monoclinic Tb₅BaTe₅ (space group Cm) by ML-r2SCAN+rVV10 (remark: 4f levels left out) → predicted band gap 0.00 eV
monoclinic Sr₂VO₄ (space group P2₁/c) by ML-r2SCAN+U → predicted band gap 1.04 eV
hexagonal YNi₄Cu₆ (space group P6̄m2) by ML-r2SCAN → predicted band gap 0.00 eV
KRb2Ag3Bi2 (space group R-3m) by ML-r2SCAN → predicted band gap 1.34 eV
orthorhombic LaCu (space group Cmcm) by ML-r2SCAN → predicted band gap 0.00 eV
monoclinic Cs₉V₃GeO₁₇ (space group Cm) by ML-r2SCAN → predicted band gap 3.01 eV
tetragonal ZnBe₄O₅ (space group P4₂/mmc) by ML-r2SCAN+U → predicted band gap 4.15 eV
Gd2W4O15 (space group P-1) by ML-r2SCAN → predicted band gap 3.88 eV